These calculated values have been blurred a little, so none is exact

Within approximate HSE06, C substituting for O next to W substituting for Hf in monoclinic HfO2 (remark: C_O–W_Hf can rearrange into a lower defect) is found to have a (2−/3−) thermodynamic transition level above the valence band edge of 5.65 eV.
Within approximate HSE06, Al substituting for Zr next to Y substituting for Zr in monoclinic ZrO2 (remark: the host may rearrange around Al_Zr–Y_Zr(0)) is found to have a (0/2−) thermodynamic transition level above the valence band edge of 1.8 eV.
Within approximate HSE06, C substituting for O next to La substituting for Hf in ordered Hf0.5Zr0.5O2 (space group Pc) (ordered alloy) is found to have a (+/−) thermodynamic transition level above the valence band edge of 2.51 eV.
A C-on-Si antisite defect next to a Si-site vacancy in 4H-SiC was studied in approximate HSE06 (remark: C_Si–v_Si(-4) may not be converged; C_Si–v_Si can rearrange into a lower defect; at or just beyond a band edge in HSE06), where its (3−/4−) thermodynamic transition level above the valence band edge equals 3.21 eV.
Be substituting for Al next to a N-site vacancy in wurtzite AlN (space group P6_3mc) was studied in approximate HSE06 (remark: at or just beyond a band edge in HSE06), where its (−/2−) thermodynamic transition level above the valence band edge equals 5.42 eV.
Be substituting for Ga next to F at an interstitial site in wurtzite GaN was studied in approximate HSE06 (remark: Be_Ga–F_i(+1) can rearrange into a lower defect; Be_Ga–F_i can rearrange into a lower defect), where its (+/0) thermodynamic transition level above the valence band edge equals 0.41 eV.